Estimated by a model fitted to DFT

ML-estimated hybrid DFT (HSE06) predicts that Zr on Ga's site next to interstitial Be in wurtzite GaN in P63mc (remark: shallow levels aren't counted) has a transition level below conduction band (+3/+1) of 0.39 eV. estimated hybrid DFT (HSE06) predicts that a complex of an interstitial Fe atom and P substituting for O (Fe_{i}–P_{O}) in theta-Al2O3 (remark: shallow levels aren't counted) has a transition level below conduction band (+1/0) of 3.17 eV. ML-predicted hybrid DFT (HSE06) gives a complex of an interstitial Cr atom and Al substituting for Hf (Cr_{i}–Al_{Hf}) in HfZrO4 in Pc, no. 7 (an ordered alloy) (remark: shallow levels aren't counted) a transition level below conduction band (-2/-3) of 0.17 eV. ML-hybrid DFT (HSE06) gives Ag on Ce's site next to Ca on Ce's site in ceria (CeO2) in Fm-3m (remark: shallow levels aren't counted) a transition level below conduction band (-3/-4) of 1.74 eV. surrogate hybrid DFT (HSE06) gives a complex of Li substituting for Hf and Ca substituting for Hf (LiHf–CaHf) in m-HfO2 (remark: shallow levels aren't counted) a transition level below conduction band (-3/-5) of 3.16 eV. ML-estimated hybrid DFT (HSE06) predicts that Fe on Al's site next to Na on Al's site in wurtzite AlN in P63mc (remark: shallow levels aren't counted) has a transition level below conduction band (-1/-2) of 3.69 eV. ML-hybrid DFT (HSE06) predicts that a complex of Lu substituting for In and La substituting for In (LuIn–LaIn) in bixbyite In2O3 (remark: shallow levels aren't counted) has a transition level below conduction band (+1/0) of 2.18 eV. estimated hybrid DFT (HSE06) predicts that In on Ge's site next to Ti on Ge's site in alpha-quartz GeO2 in P3121 (remark: shallow levels aren't counted) has a transition level below conduction band (0/-1) of 3.94 eV.